Within ML-r²SCAN, Mg3Sb2 (P-3m1) is found to have an optical dielectric constant calculated with r2SCAN of 11.6.

Within ML-r²SCAN, the Ru₃Cr/a-HfSiO₄ interface (remark: a learned potential made the glass; this method failed a lab check) is found to have an effective metal work function of 4.50 eV.

Within ML-HSE06 + SOC, AlAs0.5P0.5/Al0.875Ga0.125P on Al0.375Ga0.625P(001) (remark: this method failed a lab check) is found to have a CBO (Al₀.₈₇₅Ga₀.₁₂₅P − AlAs₀.₅P₀.₅) of 0.03 eV.

A neutral Se vacancy in CuAlSeTe (I212121) (Se-rich) was studied in ML-r²SCAN, where its defect formation enthalpy ΔHf equals 3.37 eV.

Within ML-HSE06, MgCdTcRuF₁₂ (P2₁) is found to have a high-frequency dielectric constant of 2.44.

amorphous Li50Al39W11 oxide was studied in ML-r²SCAN (remark: a learned potential made the glass), where its dielectric constant κ (static) equals 8.9.

A (101)-oriented surface of Pt₃Sb₂Te₃ (Pmmn) was studied in ML-r²SCAN, where its γ_surf equals 0.41 J/m².

Within ML-r²SCAN, Ca₂Fe₃O₅ (Cmmm) is found to have an orientation-averaged linear expansion coefficient α(300 K) of 12.6 ppm/°C.

the junction between InₓGa₁₋ₓP (x = 0.125) and GaP, coherently strained to (001)-oriented InP was studied in ML-HSE06 + SOC (remark: this method failed a lab check), where its VBO (In₀.₁₂₅Ga₀.₈₇₅P − GaP) equals -0.04 eV.

amorphous Ca58Ti28Nb14 oxide was studied in ML-r2SCAN with HSE06's shift (remark: a learned potential made the glass; this method failed a lab check), where its predicted Tauc-plot optical bandgap equals 4.66 eV.

Within ML-r2SCAN with HSE06 band edges, Ni on Ga's site in InGa3N4 (P3m1) (remark: further charges may be stable) is found to have a (0/-) level relative to the valence band maximum of 1.37 eV.

Sr₅Ce₄S₅O₁₀ (C2/m) was studied in ML-r2SCAN+rVV10, where its predicted band gap equals 0.20 eV.